Machine-learning estimates, not calculations

When a phosphorus-on-magnesium substitution adjacent to a vanadium interstitial defect in rock salt magnesium monoxide is calculated with surrogate HSE06 (remark: shallow levels aren't counted), the charge-state transition level (1+/0) under the CBM is 2.08 eV.
When the +3 state of interstitial Mo atoms in β-Ga2O3 is calculated with ML-HSE06, the migration energy is 1.41 eV.
We ran ML-predicted HSE06 on the Si vacancy paired with interstitial Cu in c-Si (remark: shallow levels aren't counted) and found that its CBM-referenced depth of ε(+1/0) is 0.91 eV.
We ran ML-predicted HSE06 on Mn migration by the vacancy mechanism in YOF (R-3m) (rhombohedral, on Y's site, paired with a vacancy of Y, charge +1) and found that its energy barrier for diffusion (excluding formation) is 3.27 eV.
When a sodium interstitial beside interstitial hydrogen in θ-Al2O3 (C2/m) is calculated with estimated HSE06 (remark: shallow levels aren't counted), the +2/0 transition level relative to the CBM (downward) is 2.89 eV.
When the interstitial Co atom with charge +1 in zinc-blende GaP is calculated with estimated HSE06, the energy barrier for diffusion (excluding formation) is 0.73 eV.
We ran ML-HSE06 on a nearest-neighbor pair of beryllium in place of one hafnium atom and beryllium at a hafnium site in HfO2 (Pca21) (remark: shallow levels aren't counted) and found that its 0/-2 charge-state transition energy above the VBM is 1.79 eV.
We ran ML-HSE06 on the Mn_La-Sb_La pair in rhombohedral LaAlO3 (R-3c) (remark: shallow levels aren't counted) and found that its thermodynamic charge transition level (+4/+3) from the valence band is 0.18 eV.